Output of a DFT surrogate.

Task: estimate the ML-DD-RSH-CAM result for Sb on Ge's site in Ge2SeS [P21/m] (remark: further charges may be stable).
Answer: transition level above valence band (+1/0) 1.3 eV

Q: What does ML-HSE06 give for F on Se's site in Ag2CdGeTeSe3 [Cm] (remark: further charges may be stable)?
A: The transition level above valence band (+1/0) is 0.7 eV.

Task: estimate the ML-HSE06 result for F replacing O (F_O) in Y2Mo4O15 [P2_1/c] (remark: further charges may be stable).
Answer: transition level above valence band (+1/0) 3.9 eV

Q: What does ML-HSE06 give for a F vacancy (V_F) in C2H6CsF2Ga [C2/c] (remark: further charges may be stable)?
A: The transition level above valence band (+1/0) is 4.5 eV.

Q: What does ML-DD-RSH-CAM give for Cl replacing Se (Cl_Se) in Rh2Ge3Se3 [R-3] (remark: further charges may be stable)?
A: The transition level above valence band (+1/0) is 0.8 eV.

Task: estimate the ML-DD-RSH-CAM result for an O interstitial (O_i) in Tl2U2O7 [C2/m] (remark: further charges may be stable).
Answer: transition level above valence band (+1/0) 1.3 eV

Q: What does ML-HSE06 give for Mg on Cu's site in CuGa2AsSe2 [I-4m2] (remark: further charges may be stable)?
A: The transition level above valence band (+1/0) is 0.9 eV.

Task: estimate the ML-r2SCAN+rVV10 with HSE06 band edges result for interstitial Hf in HfS2 [P-3m1] (remark: further charges may be stable).
Answer: transition level above valence band (+1/0) 1.8 eV

Task: estimate the ML-DD-RSH-CAM result for a F vacancy (V_F) in CaZnF4 [I4_1/a] (remark: further charges may be stable).
Answer: transition level above valence band (+1/0) 8.9 eV

Task: estimate the ML-DD-RSH-CAM result for a H interstitial defect (H_i) in Ca2MgO3 [Pmn2_1] (remark: further charges may be stable).
Answer: transition level above valence band (+1/0) 5.0 eV

Q: What does ML-DD-RSH-CAM give for a Te vacancy (V_Te) in ordered BaSe0.5Te0.5 [R-3m] (remark: further charges may be stable)?
A: The transition level above valence band (+1/0) is 2.8 eV.

Q: What does ML-r2SCAN with HSE06 band edges give for Ca replacing Lu (Ca_Lu) in LuVO4 [I4_1/a] (remark: further charges may be stable)?
A: The transition level above valence band (+1/0) is 0.4 eV.

Task: estimate the ML-HSE06 result for Ca on Sb's site in MgIn3GeSb3S14 [P-1] (remark: further charges may be stable).
Answer: transition level above valence band (+1/0) 0.4 eV

Task: estimate the ML-r2SCAN+rVV10 with HSE06 band edges result for As on the Ga site (As_Ga) in ordered Al0.5Ga0.5As [P-4m2] (remark: further charges may be stable).
Answer: transition level above valence band (+1/0) 0.9 eV

Task: estimate the ML-r2SCAN with HSE06 band edges result for N on P's site in CaP2 [P21/c] (remark: further charges may be stable).
Answer: transition level above valence band (+1/0) 0.0 eV

Q: What does ML-r2SCAN+rVV10 with HSE06 band edges give for Sn on Bi's site in SrBi2O4 [C2/m] (remark: further charges may be stable)?
A: The transition level above valence band (+1/0) is 1.9 eV.